Machine-learning estimates, not calculations

bromellite (BeO), complex formed by a vanadium interstitial and a substitutional S impurity at the O site by ML-HSE06 → binding energy of the complex for neutral defects (isolated defects minus complex) 0.95 eV
monoclinic HfO2 [P21/c], C on O's site next to W on Hf's site by surrogate HSE06 → binding energy of the complex for neutral defects (isolated defects minus complex) 3.41 eV
diamond cubic Si, complex formed by a Na interstitial and a Na interstitial (Na_i–Na_i) by ML-HSE06 → binding energy of the complex for Fermi level in the middle of the gap (isolated defects minus complex) -0.36 eV
rutile GeO2 [P42/mnm], Mo on Ge's site next to a vacancy of O by ML-HSE06 → binding energy of the complex for Mo_Ge^{+} + V_O^{0} ⇌ (Mo_Ge–V_O)^{+} (isolated defects minus complex) 1.24 eV